Values estimated by a neural network for materials that may not exist (not simulated directly):

C14H15NO2 in P-1 by ML-r²SCAN → ion-clamped dielectric constant (r²SCAN) 2.91
GaMoN3 in R3c by ML-r²SCAN → ion-clamped dielectric constant (r²SCAN) 12.1
MoO2Cl2 in Pnma by ML-r²SCAN → optical dielectric constant 3.66
CaZrTi2O7 in P-1 by ML-HSE06, on the structure from r²SCANh → ε∞ (HSE06) 4.62
K36MgCrAg18Sb19 in P222_1 by ML-HSE → optical dielectric constant 6.63
Lu2Zr2O7 in Cmc2_1 by ML-HSE → optical dielectric constant 3.97
SrLaAgTe3 in Cmcm by ML-r²SCAN → ion-clamped dielectric constant (r²SCAN) 7.72
CuMnSiO4 in F222 by ML-r²SCAN+U and HSE06 → optical dielectric constant 3.59
Na8Th3ZrTe12 in C2 by ML-r²SCAN → ion-clamped dielectric constant (r²SCAN) 6.64
K2CN2 in C2/m by ML-HSE → optical dielectric constant 2.58
Hf3Mg2GeO10 in P2_1/c by ML-HSE → optical dielectric constant 3.71
Ca6Zr9TaNO25 in P1 by ML-r²SCAN → ion-clamped dielectric constant (r²SCAN) 4.23
La2Cu2O5 in P4_2/m by ML-r²SCAN+U → optical dielectric constant 5.52
MnGaF5 in Fdd2 by ML-r²SCAN → ion-clamped dielectric constant (r²SCAN) 2.24
GdAgO2 in R-3m by ML-r²SCANh → optical dielectric constant 4.28
GaVO4 in Cmmm by ML-HSE → optical dielectric constant 6.05